Surrogate-model predictions

bixbyite In2O3, Cl_i-O_i complex | ML-HSE06 | neutral-state association energy 0.37 eV
2H-AlN, Cl_N-Ga_Al pair | ML-estimated HSE06 | binding energy (attraction positive) for Cl_N(+2) + Ga_Al(0) → Cl_N–Ga_Al(+2) 0.13 eV